{"compound": "VGe2 on 4H-SiC(000-1)", "method": "ML-r2SCAN", "interfacial energy σ [J m-2]": 2.01}
{"compound": "film of Zr₅Si₃ on GaN(0001̄)", "method": "ML-r2SCAN", "interfacial energy σ [J m-2]": 0.35}
{"compound": "film of TaIr on CdTe(001)", "method": "ML-r2SCAN", "interfacial energy σ [J m-2]": 1.28}
{"compound": "film of PtAl₂ on CdZnTe₂(001)", "method": "ML-r2SCAN", "interfacial energy σ [J m-2]": 0.87}
{"compound": "Yb3Ge5 on Si(110), with segregated Ge", "method": "ML-r2SCAN", "interfacial energy σ [J m-2]": 0.67}
{"compound": "film of Ni₂In₃ on InGaP₂(001)", "method": "ML-r2SCAN", "interfacial energy σ [J m-2]": 0.79}
{"compound": "film of CuAl on Si(110), with As segregation", "method": "ML-r2SCAN", "interfacial energy σ [J m-2]": 1.05}
{"compound": "film of YPt₂ on Cd₂SeTe(001)", "method": "ML-r2SCAN", "interfacial energy σ [J m-2]": 0.13}
{"compound": "film of WB₂ on CdSe(0001)", "method": "ML-r2SCAN", "interfacial energy σ [J m-2]": 1.56}
{"compound": "film of Ni₂Si on AlN(101̄0)", "method": "ML-r2SCAN", "interfacial energy σ [J m-2]": 2.38}
{"compound": "film of LaCu₂ on GaP(110)", "method": "ML-r2SCAN", "interfacial energy σ [J m-2]": -1.05}
{"compound": "film of Ir on BAs(110)", "method": "ML-r2SCAN", "interfacial energy σ [J m-2]": 1.28}